Machine-learning estimates, not calculations

polar orthorhombic HfO2, nearest-neighbour pair of the Ag_Hf substitutional defect and Y on the Hf sublattice; estimated HSE06 (remark: shallow levels aren't counted); transition level above valence band (-2/-3): 1.9 eV